Estimated by a model fitted to DFT

zinc-blende GaSb, $\mathrm{Ta_{i}}$ diffusion, q = +1; ML-estimated hybrid DFT (HSE06); migration barrier 1.39 eV
MgO (Fm-3m), Se on O's site next to interstitial C; ML-hybrid DFT (HSE06) (remark: shallow levels aren't counted); trap level E$_t$ − E$_v$ (+/0) 3.38 eV
cubic GaAs, lithium-copper pair ($\mathrm{Li_{Ga}}$–$\mathrm{Cu_{i}}$); ML-predicted hybrid DFT (HSE06); binding energy E$_b$ for $\mathrm{Li_{Ga}}^{-}$ + $\mathrm{Cu_{i}}^{+}$ ⇌ ($\mathrm{Li_{Ga}}$-$\mathrm{Cu_{i}}$)$^{0}$ (> 0 is attractive) 0.86 eV
bixbyite Y$_2$O$_3$, interstitial vanadium diffusion, q = 0; ML-DFT (r2SCAN); migration barrier 1.65 eV